Calculated results with some random noise added

formula  symmetry  case  functional  result
cubic GaAs  -  Si_As substitutional defect immediately neighbouring a single S atom replacing As  approximate HSE06  binding energy (positive if they attract) (S_As(+1) + Si_As(-1) → S_As–Si_As(0)) 0.5 eV
wurtzite GaN  P63mc  Si_Ga substitution beside a Ca atom occupying a Ga site  approximate HSE06  binding energy (positive if they attract) (Ca_Ga(0) + Si_Ga(+1) → Ca_Ga–Si_Ga(+1)) 0.27 eV